Surrogate-model predictions

I4/mcm CuAl2(211) on Fm-3m Pb(110) by ML-estimated r2SCAN+rVV10 => work of interfacial separation 1.34 J/m2
cubic BaSnO3(110) with a fcc Ni(110) overlayer by ML-estimated r2SCAN+rVV10 (remark: this method failed a lab check: work of separation) => work of interfacial separation 2.18 J/m2